Estimated by a model fitted to DFT

compound & symmetry & case & functional & remark & result \\
\hline
HfO2 & Pca21 & cadmium atom occupying a hafnium site paired with a rhenium atom occupying a hafnium site & ML-estimated HSE06 & - & binding energy (positive if they attract) (Fermi level at the host's own trapped hole's level) 0.05 eV \\
ZrO2 & P42/nmc & W atom at an interstitial site, q = +1, tetragonal & ML-predicted r2SCAN & - & activation energy for migration 2.07 eV \\
hexagonal La2O3 & - & single C atom replacing O next to substitutional C on the O site & ML-estimated HSE06 & - & binding energy (positive if they attract) (C_O(-1) + C_O(0) → C_O–C_O(-1)) 2.71 eV \\
SiGe, ordered as zinc blende (the real alloy is random) & - & 1NN complex of As on the Si sublattice with the Bi_Ge substitutional defect & surrogate HSE06 & - & binding energy (positive if they attract) (As_Si(+1) + Bi_Ge(+1) → As_Si–Bi_Ge(+2)) -0.39 eV \\
Si & Fd-3m & vacancy-assisted Zr on Si sites (with V_Si) in charge state -2, diamond-cubic & estimated r2SCAN & - & migration energy 2.14 eV \\
cubic CeO2 & - & Na substituting for Ce and substitutional Ce on the O site side by side & estimated HSE06 & shallow levels aren't counted & ε(+6/+4) above the valence band maximum 0.74 eV \\
4H-SiC & - & boron atom occupying a silicon site paired with chlorine in place of one silicon atom & ML-estimated HSE06 & - & fixed-charge binding energy (q = -1) 0.47 eV \\
β-Si3N4 & - & nearest-neighbor pair of an Y_Si substitution and Ga replacing a N atom & surrogate HSE06 & shallow levels aren't counted & ε(+4/+3) above the valence band maximum 0.09 eV \\